R-3 CaPtF6(01-12) on Pnma CaSc2O4(100) by ML-r²SCAN+rVV10 with HSE06 band edges => VBM of CaPtF$_6$ relative to CaSc$_2$O$_4$ -2.07 eV
TmOI(001) deposited on cubic ZrO$_2$(111) by ML-r²SCAN+rVV10 with HSE06 band edges (remark: 4f levels left out) => VBM of TmOI relative to ZrO$_2$ 1.17 eV
ZnGeP$_2$(110) deposited on InP(110) by ML-r²SCAN+rVV10 with HSE06 band edges => VBM of ZnGeP$_2$ relative to InP 0.22 eV
BaZnOS(011) deposited on hexagonal MoTe$_2$(0001) by ML-r²SCAN+rVV10 with HSE06 band edges => VBM of BaZnOS relative to MoTe$_2$ 0.04 eV
RuAs$_2$(010) deposited on Cs$_2$HgO$_2$(001) by ML-r²SCAN+rVV10 with HSE06 band edges => VBM of RuAs$_2$ relative to Cs$_2$HgO$_2$ -0.20 eV
La$_2$SiO$_5$(010) deposited on YF$_3$(010) by ML-r²SCAN+rVV10 with HSE06 band edges => VBM of La$_2$SiO$_5$ relative to YF$_3$ 3.28 eV
K$_2$Se$_3$(110) deposited on MgS(100) by ML-r²SCAN+rVV10 with HSE06 band edges => VBM of K$_2$Se$_3$ relative to MgS 0.71 eV
P63mc AlN(10-10) on P-3m1 Ge2Sb2Te5(0001) by ML-r²SCAN+rVV10 with HSE06 band edges => VBM of AlN relative to Ge$_2$Sb$_2$Te$_5$ -1.80 eV